These notes report only estimates from a machine-learned model of what the named methods would give, not calculations or measurements. Some random noise has been added.

For germanium containing the Zr_Ge substitutional defect and a substitutional N atom as nearest neighbours, the neutral-state binding energy at the estimated HSE06 level of theory is 2.8 eV.
Our estimated HSE06 estimate of the neutral-state binding energy for a defect pair in silicon with a substitutional Cd atom next to a single F interstitial is about 1.3 eV.
What does estimated HSE06 give for the incremental interstitial binding energy of an interstitial Mn atom held at a monovacancy with four Zn substituted in its first shell in Ge (Fd-3m) (remark: all defects neutral)? 1.9 eV.
Going by estimated HSE06, the binding energy (separated minus paired, all defects neutral) for the first-neighbour pair formed by B at an interstitial site and C on the Si sublattice in HfSiO4 (I41/amd) should be 3.9 eV.
If estimated r2SCAN is used for the B-on-Si substitution at the plane of contact between Ni2Si (Co2Si type) and SiGe(110) (remark: an idealized interface), the resulting segregation energy (best interface site versus semiconductor bulk, negative values favour pile-up) is about -0.7 eV.
The work of adhesion (energy per area to part the interface into relaxed surfaces, leaving the impurity where the energy is lower) obtained with estimated r2SCAN for Cu(111)/paratellurite-type TeO2(101) with Mn at 0.56 monolayer coverage between film and substrate (remark: not checked against measurements) is 1.27 J/m2.
